Rough figures, taken from calculations and perturbed at random

{"compound": "monoclinic HfO2", "space_group": "P21/c", "system": "Sc on Hf's site next to Si on Hf's site", "method": "approximate DFT-HSE06", "remark": "the host may rearrange around Sc_Hf(+1)", "association energy ((Sc_Hf–Si_Hf) (q = +2) from Sc_Hf (q = +1) + Si_Hf (q = +1), energy released on pairing) [eV]": 0.8}
{"compound": "hexagonal La2O3", "system": "complex of hafnium replacing lanthanum and nitrogen replacing oxygen", "method": "approximate DFT-HSE06", "association energy ((Hf_La–N_O) (q = 0) from Hf_La (q = +1) + N_O (q = -1), energy released on pairing) [eV]": 0.54}
{"compound": "Hf1 O4 Zr1", "space_group": "#7", "system": "vacant zirconium site, ordered alloy", "method": "approximate DFT-HSE06", "remark": "v_Zr can rearrange into a lower defect", "(2-/4-) charge transition level above the VBM [eV]": 1.9}
{"compound": "c-In2O3", "system": "complex of titanium replacing indium and a vacant oxygen site", "method": "approximate DFT-HSE06", "association energy ((Ti_In–Va_O) (q = +3) from Ti_In (q = +1) + Va_O (q = +2), energy released on pairing) [eV]": -0.4}
{"compound": "zinc-blende SiC", "system": "boron replacing carbon", "method": "approximate DFT-HSE06", "(+/0) charge transition level above the VBM [eV]": 0.6}
{"compound": "sapphire (Al2O3)", "system": "complex of carbon replacing oxygen and titanium replacing aluminum", "method": "approximate DFT-HSE06", "association energy ((C_O–Ti_Al) (q = -1) from C_O (q = -1) + Ti_Al (q = 0), energy released on pairing) [eV]": 2.14}
{"compound": "alpha-quartz SiO2", "space_group": "P3221", "system": "Ga on Si's site next to S on O's site", "method": "approximate DFT-HSE06", "(2+/+) charge transition level above the VBM [eV]": 1.21}
{"compound": "zinc-blende GaAs", "space_group": "#216", "system": "complex of beryllium replacing gallium and a vacant arsenic site", "method": "approximate DFT-HSE06", "remark": "v_As can rearrange into a lower defect", "association energy ((Be_Ga–Va_As) (q = +2) from Be_Ga (q = -1) + Va_As (q = +3), energy released on pairing) [eV]": 1.09}